Estimates for ideal, clean interfaces

ML-estimated r²SCAN+rVV10 predicts that Cu3Au(111) on VC(001) (rock salt structure) (remark: this method has passed no lab check, and failed one on pairs that react) has a separation work of 2.2 J m-2.

ML-estimated r²SCAN+rVV10 gives the Nb₄O₅ (201) (P4₂/nmc)/RhSi (111) (P2₁3) interface an ideal work of separation (W_sep) of 2.5 J m-2.

ML-estimated r²SCAN+rVV10 predicts that the ZrSi₂ (010) (Cmcm)/TmAu (111) (Pm3̄m) interface has an ideal work of separation (W_sep) of 2.9 J m-2.

ML-estimated r²SCAN+rVV10 gives the W (110) (Im3̄m)/RbDyO₂ (101̄4) (R3̄m) interface (remark: this method failed a lab check: work of separation) an ideal work of separation (W_sep) of 1.3 J m-2.